Estimated by a model fitted to DFT

| crystal | symmetry | case | functional | remark | result |
|---|---|---|---|---|---|
| 2H-MoS<sub>2</sub> | P6<sub>3</sub>/mmc, no. 194 | complex formed by a magnesium dopant on a molybdenum site and hydrogen at an interstitial site | ML-HSE | shallow levels aren't counted | ε(-1/-2) − E<sub>v</sub> 1 eV |
| bixbyite In2O3 | Ia-3 | O on In's site next to Sn on In's site | ML-HSE | - | binding energy (isolated defects minus complex) for Fermi level at the host's own trapped hole's level -0.26 eV |
| hexagonal La<sub>2</sub>O<sub>3</sub> | P-3m1, no. 164 | complex formed by a scandium dopant on a lanthanum site and a strontium dopant on a lanthanum site | surrogate HSE | - | binding energy (isolated defects minus complex) for Sc<sub>La</sub><sup>-1</sup> + Sr<sub>La</sub><sup>-1</sup> -> (Sc<sub>La</sub>-Sr<sub>La</sub>)<sup>-2</sup> 0.05 eV |
| HfZrO<sub>4</sub> | Pc, no. 7 | complex formed by a carbon dopant on a hafnium site and a sodium dopant on a hafnium site, an ordered alloy | surrogate HSE | - | binding energy (isolated defects minus complex) for neutral pair from neutral constituents 1.72 eV |
| 4H-SiC | - | complex formed by a titanium dopant on a silicon site and beryllium at an interstitial site | estimated HSE | - | binding energy (isolated defects minus complex) for Ti<sub>Si</sub><sup>0</sup> + Be<sub>i</sub><sup>+1</sup> -> (Ti<sub>Si</sub>-Be<sub>i</sub>)<sup>+1</sup> 1.12 eV |
| AlAs | - | complex formed by copper at an interstitial site and hydrogen at an interstitial site | estimated HSE | - | binding energy (isolated defects minus complex) for neutral pair from neutral constituents 2.51 eV |
| CdTe | - | complex formed by a gallium dopant on a cadmium site and a rhenium dopant on a cadmium site | ML-HSE | - | binding energy (isolated defects minus complex) for Ga<sub>Cd</sub><sup>+1</sup> + Re<sub>Cd</sub><sup>0</sup> -> (Ga<sub>Cd</sub>-Re<sub>Cd</sub>)<sup>+1</sup> 0.06 eV |
| monoclinic HfO<sub>2</sub> | P2<sub>1</sub>/c, no. 14 | complex formed by a carbon dopant on an oxygen site and a tungsten dopant on a hafnium site | ML-HSE | shallow levels aren't counted | E<sub>c</sub> − ε(+6/+4) 3.67 eV |
| InGaZnO<sub>4</sub> | P2/m, no. 10 | complex formed by a silver dopant on a zinc site and hydrogen at an interstitial site, an ordered alloy | ML-estimated HSE | shallow levels aren't counted | ε(+1/0) − E<sub>v</sub> 0.53 eV |
| AlN | - | complex formed by beryllium at an interstitial site and hydrogen at an interstitial site | ML-predicted HSE | shallow levels aren't counted | E<sub>c</sub> − ε(+3/+1) 3.93 eV |
| Ge | - | interstitial gold diffusion, -1 charge state | ML-r²SCAN | - | migration barrier 0.46 eV |
| zinc-blende ZnSe | F-43m | C on Se's site next to Fe on Zn's site | ML-HSE | shallow levels aren't counted | ε(-1/-2) − E<sub>v</sub> 1.46 eV |